Surrogate-model predictions

| crystal | functional | remark | result |
|---|---|---|---|
| potassium(110) grown on monoclinic bismuth vanadate (010) | ML-r2SCAN+rVV10 | this method failed a lab check: work of separation | work of separation (WoS) 1.15 J m⁻² |
| NiAl(110) on Sr-ended SrHfO3(010) (orthorhombic perovskite structure) | ML-r2SCAN+rVV10 | this method failed a lab check: a work of adhesion's change between two substrates | interfacial cleavage energy 1.09 J m⁻² |
| Nb₃Al₂C(110) grown on FeNi(100) | ML-r2SCAN+rVV10 | - | work of separation (WoS) 3.89 J m⁻² |
| lanthanum hexaboride (111) grown on scandium antimonide (100) | ML-r2SCAN+rVV10 | - | work of separation (WoS) 0.96 J m⁻² |
| P6/mmm YGa2(10-11) on Pnma Co2Si(101) | ML-r2SCAN+rVV10 | - | work of separation (WoS) 3.41 J m⁻² |
| Pbcn FeAl3Si2(001) on F-43m HfPdSn(100) | ML-r2SCAN+rVV10 | this method failed a lab check: work of separation | work of separation (WoS) 2.96 J m⁻² |
| ZrMo₂(111) grown on calcium telluride (100) | ML-r2SCAN+rVV10 | this method failed a lab check: work of separation | work of separation (WoS) 1.55 J m⁻² |
| Y₄C₅(010) grown on dinickel silicide (001) | ML-r2SCAN+rVV10 | - | work of separation (WoS) 3.34 J m⁻² |
| P63/mmc Zr(10-10) on I4/mmm TiH2(101) | ML-r2SCAN+rVV10 | - | work of separation (WoS) 2.99 J m⁻² |
| dirhodium phosphide (111) grown on Pt₂Te₃(0001) | ML-r2SCAN+rVV10 | - | work of separation (WoS) 1.63 J m⁻² |
| ZrIr₃(100) grown on NbPd₃(001) | ML-r2SCAN+rVV10 | - | work of separation (WoS) 7.45 J m⁻² |
| Pnma CoB(110) on Pnma SrZrO3(010) | ML-r2SCAN+rVV10 | this method failed a lab check: work of separation | work of separation (WoS) 2.34 J m⁻² |
| Fm-3m Pd(111) on I-42d CuInSe2(110) | ML-r2SCAN+rVV10 | this method failed a lab check: work of separation | work of separation (WoS) 1.78 J m⁻² |
| calcium fluoride (110) grown on NdSF(001) | ML-r2SCAN+rVV10 | - | work of separation (WoS) 0.57 J m⁻² |
| Fm-3m Ir(100) on P4/nmm InBi(001) | ML-r2SCAN+rVV10 | - | work of separation (WoS) 2.98 J m⁻² |
| SrSn₂As₂(0001) grown on Al₅C₃N(0001) | ML-r2SCAN+rVV10 | this method failed a lab check: work of separation | work of separation (WoS) 0.38 J m⁻² |
| tungsten(110)/C49-type hafnium disilicide (111) | ML-r2SCAN+rVV10 | this method has passed no lab check, and failed one on pairs that react | interfacial cleavage energy 4.37 J m⁻² |
| cobalt disilicide (110) grown on DyNiSb(100) | ML-r2SCAN+rVV10 | this method failed a lab check: work of separation | work of separation (WoS) 2.53 J m⁻² |
| cobalt monosilicide (100) grown on barium peroxide (001) | ML-r2SCAN+rVV10 | this method failed a lab check: work of separation | work of separation (WoS) 1.96 J m⁻² |
| PdGa(111) grown on iron(110) | ML-r2SCAN+rVV10 | - | work of separation (WoS) 3.26 J m⁻² |
| titanium trialuminide (001) grown on praseodymium aluminate (011̄2) | ML-r2SCAN+rVV10 | this method failed a lab check: work of separation | work of separation (WoS) 1.74 J m⁻² |
| Fm-3m Cu(111) on Fm-3m Th(100) | ML-r2SCAN+rVV10 | - | work of separation (WoS) 2.87 J m⁻² |
| ruthenium aluminide (110)/C-terminated antiperovskite-type Ti₃AlC(111) | ML-r2SCAN+rVV10 | this method has passed no lab check, and failed one on pairs that react | interfacial cleavage energy 4.58 J m⁻² |
| SrTl(110) grown on orthorhombic calcium stannate (001) | ML-r2SCAN+rVV10 | this method failed a lab check: work of separation | work of separation (WoS) 1.99 J m⁻² |
| CuAu(001) grown on Co₂MnSn(100) | ML-r2SCAN+rVV10 | - | work of separation (WoS) 4.25 J m⁻² |
| Ba₂Bi₂O₅(100) grown on Zr₃GeO₈(101) | ML-r2SCAN+rVV10 | - | work of separation (WoS) 1.25 J m⁻² |
| yttrium antimonide (100) grown on CuRhO₂(011̄2) | ML-r2SCAN+rVV10 | this method failed a lab check: work of separation | work of separation (WoS) 1.8 J m⁻² |
| P63mc Ru7B3(10-10) on C2/m TaSb2(10-1) | ML-r2SCAN+rVV10 | - | work of separation (WoS) 2.7 J m⁻² |
| TmIn₃(100) grown on gold(100) | ML-r2SCAN+rVV10 | - | work of separation (WoS) 2.62 J m⁻² |
| hafnium disulfide (0001) grown on barium carbonate (001) | ML-r2SCAN+rVV10 | - | work of separation (WoS) 0.29 J m⁻² |
| hexagonal cobalt(101̄0) grown on zirconium diboride (112̄0) | ML-r2SCAN+rVV10 | - | work of separation (WoS) 3.71 J m⁻² |
| F-43m TmNiSb(100) on I4/mmm Sr2TiO4(001) | ML-r2SCAN+rVV10 | - | work of separation (WoS) 1.16 J m⁻² |